Compound & Space group & Case & Theory & Remark & Result \\
\hline
Ru2MnSn & P4/mmm & (001) surface & ML-RPBE & - & RPBE ΔE$_{ads}$(*H) -0.5 eV \\
single-layer GaTe contacted by Zn(0001) & - & - & ML-r2SCAN+rVV10 & - & unrelaxed interfacial cleavage energy 0.4 J/m^2 \\
tetragonal CsTi$_2$PdTe & I4mm, No. 107 & (110)-oriented surface & ML-DFT-r2SCAN & - & γ$_{surf}$ 0.4 J/m^2 \\
amorphous N23H25B27Si25 at 2.051 g/cm³ & - & - & ML-r2SCAN+rVV10 & a learned potential made the glass & formation energy E$_f$ -0.3 eV atom⁻¹ \\
SbNiP & Pnma & - & ML-DFT-r2SCAN & without LO-TO splitting & ω$_{max}$(Γ) 373 cm⁻¹ \\
cubic Y$_6$Ag$_{23}$Sb & Pm$\bar{3}$n, No. 223 & - & ML-DFT-r2SCAN & - & K$_0$ 90 GPa \\
K(O2)4 & R-3m & (01-12) surface & ML-r2SCAN+rVV10 & - & γ$_{surf}$ 0.2 J/m^2 \\
monoclinic Sr$_2$FeScO$_5$ & P2$_1$/c, No. 14 & - & ML-r2SCAN+U & without LO-TO splitting & ω$_{max}$(Γ) 744 cm⁻¹ \\
V$_2$C(110) (Pbcn) on top of SmSI(0001) (R$\bar{3}$m) & - & - & ML-r2SCAN+rVV10 & this method failed a lab check & work of separation W$_{sep}$ 0.8 J/m^2 \\
C10H10N2Na3 & P-1 & - & ML-r2SCAN+rVV10 & - & average electron effective mass 4 m₀ \\
trigonal LaScPd$_2$Si$_2$ & P$\bar{3}$m1, No. 164 & - & ML-DFT-r2SCAN & - & estimated bandgap 0.0 eV \\
CoSi(100) (P2$_1$3) on top of ZnGa$_2$O$_4$(110) (Fd$\bar{3}$m) & - & - & ML-r2SCAN+rVV10 & this method failed a lab check & work of separation W$_{sep}$ 1.7 J/m^2 \\
TaNi$_2$ on top of Si(100), with segregated Sc & - & - & ML-DFT-r2SCAN & - & interfacial energy γ -0.1 J/m^2 \\
monoclinic K$_2$Zn$_2$TeO$_6$ & C2/m, No. 12 & - & ML-DFT-r2SCAN & - & effective hole mass 5 m₀ \\
orthorhombic AlSiP$_3$ & Pnma, No. 62 & (100)-oriented surface, from the bulk band edges & ML-DFT-r2SCAN & - & valence band maximum below the vacuum level 5.5 eV \\
Sc5Ti2AlCu3Sn4 & P-6m2 & - & ML-DFT-r2SCAN & - & Drude plasma energy ħΩ_p 1.9 eV \\
tetragonal CdCO$_3$ & I4/mmm, No. 139 & - & ML-DFT-r2SCAN & - & κ$_L$ (avg., isotopically pure, 300 K, r2SCAN-BTE) 4 W/m·K \\
orthorhombic CaSc$_2$S$_4$ & Pnma, No. 62 & Cl$_{S}$ & ML-DFT-HSE06 & further charges may be stable & (1+/0) charge transition level above the VBM 2.2 eV \\
amorphous As25S75 & - & - & an ML model of a learned potential & - & mass density (ρ) 2.6 g cm⁻³ \\
SrSc4O7 & P63/m & - & ML-DFT-HSE06 & - & electronic dielectric constant 3.7 \\
trigonal YMnAsO$_6$ & P$\bar{3}$m1, No. 164 & - & ML-r2SCAN+U & - & average electron effective mass 7 m₀ \\
monoclinic Ba$_2$Ra$_4$Ge$_3$Bi$_3$O$_3$ & P2$_1$/m, No. 11 & - & ML-r2SCAN+rVV10 & without LO-TO splitting & ω$_{max}$(Γ) 515 cm⁻¹ \\
a-Sr$_{21.1}$Si$_{14.5}$Al$_{5.8}$O$_{58.7}$ & - & - & ML-DFT-HSE06 & a learned potential made the glass & estimated band gap including tail states 5.1 eV \\
Hf on top of AlGaN$_2$(10$\bar{1}$0) & - & - & ML-DFT-r2SCAN & - & interfacial energy γ -2.2 J/m^2 \\